Within ML-hybrid DFT (HSE06), BiBr2F [Pmm2] is found to have an estimated bandgap energy of 3.28 eV. Within ML-GW (G₀W₀@r²SCAN), NaPdSn2 [P212121, #19] is found to have an estimated bandgap energy of 0.47 eV. PbBiO3 [C2/m, #12] was studied in ML-hybrid DFT (HSE06), where its estimated bandgap energy equals 1.75 eV. Within ML-hybrid DFT (HSE06), C20H22Br2I2N8O4Se2 [P-1, #2] is found to have an estimated bandgap energy of 2.63 eV. CaSn2N2 [R-3m, #166] was studied in ML-hybrid DFT (HSE06), where its estimated bandgap energy equals 1.82 eV. LiTlCa6O8 [P-1, #2] was studied in ML-hybrid DFT (HSE06), where its estimated bandgap energy equals 3.40 eV. Nb2CuSb4 [C2/m, #12] was studied in ML-hybrid DFT (HSE06), where its estimated bandgap energy equals 0.00 eV. Within ML-HSE06 with spin-orbit coupling, AgHg2AlSe4 [I-42m, #121] is found to have an estimated bandgap energy of 0.87 eV. Within ML-DD-RSH-CAM with spin-orbit coupling, K2BeF4 [Pnma, #62] is found to have an estimated bandgap energy of 11.26 eV. BaSrMn6S8 [C2] was studied in ML-hybrid DFT (HSE06), where its estimated bandgap energy equals 2.84 eV. ordered Ge0.5Si0.5As [P3m1, #156] was studied in ML-DD-RSH-CAM with spin-orbit coupling, where its estimated bandgap energy equals 0.93 eV. Pb2CaO2Br2 [C2/m, #12] was studied in ML-hybrid DFT (HSE06), where its estimated bandgap energy equals 3.45 eV. CaZrRu2Ge2 [P4mm, #99] was studied in ML-hybrid DFT (HSE06), where its estimated bandgap energy equals 0.00 eV. Within ML-hybrid DFT (HSE06), Cu8Ni5Hg2Pt15Rh6 [P4/mmm, #123] is found to have an estimated bandgap energy of 0.00 eV. Within ML-hybrid DFT (HSE06), Mg2Be2TiN4 [P21/m, #11] is found to have an estimated bandgap energy of 2.33 eV. Within ML-hybrid DFT (HSE06), Cs13RbLi6Sc2Ta4Te26 [P3] is found to have an estimated bandgap energy of 1.46 eV. Within ML-hybrid DFT (HSE06), ordered Ga0.2Al0.8As [P3m1, #156] is found to have an estimated bandgap energy of 1.96 eV. RbZnScSe3 [Cmcm] was studied in ML-DD-r²SCANH with spin-orbit coupling, where its estimated bandgap energy equals 3.06 eV. ordered HgTe0.2Se0.8 [P3m1, #156] was studied in ML-G0W0 with spin-orbit coupling, where its estimated bandgap energy equals 0.00 eV. LaSeI [P-1] was studied in ML-hybrid DFT (HSE06), where its estimated bandgap energy equals 3.19 eV. Within ML-hybrid DFT (HSE06), Sr3TmRhO6 [R-3c] (remark: 4f levels left out) is found to have an estimated bandgap energy of 4.18 eV. Within ML-hybrid DFT (HSE06), Ba3In2Ge3O12 [Ia-3d, #230] is found to have an estimated bandgap energy of 3.96 eV. HfNb2O7 [C2/c, #15] was studied in ML-DD-r²SCANH with spin-orbit coupling, where its estimated bandgap energy equals 5.06 eV. Within ML-GW (G₀W₀@r²SCAN), C3H7MnNO7 [P-1] is found to have an estimated bandgap energy of 5.34 eV. RbScSeS [R3m] was studied in ML-hybrid DFT (HSE06), where its estimated bandgap energy equals 2.39 eV. Sc7Bi7B2O24 [P-1, #2] was studied in an ML model of an optimally tuned hybrid with spin-orbit coupling, where its estimated bandgap energy equals 4.06 eV. Li6Zn3CdO8 [P63/mmc, #194] was studied in ML-hybrid DFT (HSE06), where its estimated bandgap energy equals 1.48 eV. La3CeO6 [R-3, #148] was studied in ML-GW (G₀W₀@r²SCAN), where its estimated bandgap energy equals 1.76 eV. Cu4GeO6 [R-3c, #167] was studied in ML-PBE0, where its estimated bandgap energy equals 4.00 eV. Within ML-hybrid DFT (HSE06), Sr3InRhO6 [R-3c, #167] is found to have an estimated bandgap energy of 3.28 eV. Within ML-GW (G₀W₀@r²SCAN), NiV2Te2O10 [P-1, #2] is found to have an estimated bandgap energy of 2.77 eV. Within ML-hybrid DFT (HSE06), Hf21TaAl7Ru28W [P2/m, #10] is found to have an estimated bandgap energy of 0.00 eV.